Rough figures, taken from calculations and perturbed at random

monoclinic HfO2, Sc on Hf's site next to Ta on Hf's site; approximate HSE06; fixed-charge binding energy (q = 0) 0.52 eV